Estimates from a network trained on simulations for materials that may not exist (not calculations):

Compound, Space group, Case, Theory, Site-exchange energy for two neighboring atoms [eV]
Ca3Sc2O6, I4/mmm, "Sc and Ca on each other's sites, charge: 0", ML-DFT (r2SCAN), 0.90
PaTlGa₆Br₄O₁₀, C2/m, "bromine–thallium anti-site defect pair, charge: 0", ML-DFT (r2SCAN), 2.68
SnGeSiS₆, P-1, "silicon–germanium anti-site defect pair, charge: 0", ML-DFT (r2SCAN), 0.12
Sr₃ScCrO₆, R-3c, "scandium–strontium anti-site defect pair, charge: 0", ML-DFT (r2SCAN), 2.55
Bi2SeO6, Aea2, "Bi and Se on each other's sites, charge: 0", ML-DFT (r2SCAN), 2.41
Ge₃Pb₂CO₁₂, P2₁/c, "lead–carbon anti-site defect pair, charge: 0", ML-DFT (r2SCAN), 2.64
ScNbGe, I41md, "Nb and Ge on each other's sites, charge: 0", ML-DFT (r2SCAN), 2.13
Fe₂Ge, P6₃/mmc, "germanium–iron anti-site defect pair, charge: 0", ML-DFT (r2SCAN), 1.43
BaGd₂O₆, P-31m, "gadolinium–barium anti-site defect pair, charge: 0", ML-DFT (r2SCAN), 1.69
ZrO, Pnma, "O and Zr on each other's sites, charge: 0", ML-DFT (r2SCAN), 8.08
Ho₂Cu₂O₅, Pna2₁, "copper–holmium anti-site defect pair, charge: 0", ML-DFT (r2SCAN), 2.04
Sc5Ni2Pt, I4/mcm, "Ni and Pt on each other's sites, charge: 0", ML-DFT (r2SCAN), 0.26